* I4/mcm FeSn2(110) on Fm-3m ScAs(100): ML-r²SCAN+rVV10 (remark: this method failed a lab check) work of separation W_sep 1.13 J m-2
* cubic ordered Ca2GaSb0.5As0.5 [P4332], arsenic-site vacancy, at the chemical potential limit most favorable to the defect: ML-r²SCAN+rVV10 with HSE06 band edges (remark: further charges may be stable) formation energy for EF in the middle of the band gap 1.19 eV
* amorphous Ta0.9Si0.1O2.45 on monolayer WSe2: ML-r²SCAN with hybrid band edges (remark: a learned potential made the glass; this method failed a lab check) ΔEc (Ta0.9Si0.1O2.45 relative to WSe2) 0.25 eV
* trigonal Ca3Hf2TiO9 [P-3m1]: ML-r2SCAN meta-GGA electron effective mass m* 1.26 mₑ